# Properties predicted by machine learning for materials that may not exist

- GaSb0.6875As0.3125/CdSe0.1875S0.8125 heterostructure, coherently strained to (110)-oriented GaAs: ML-HSE06 + SOC (remark: this method failed a lab check) VBM of GaAs0.3125Sb0.6875 relative to CdS0.8125Se0.1875 1.91 eV
- DyNaP2 [Pnma], (110) surface: ML-r2SCAN specific surface energy 0.77 J m-2
- Ag3TeS [P2_1/m]: ML-r2SCAN+rVV10 Drude plasma energy ħΩ_p 2.67 eV
- Ca2O2(O2) [C2/m], (010) surface, from the bulk band edges: ML-HSE06 VBM depth below vacuum 5.36 eV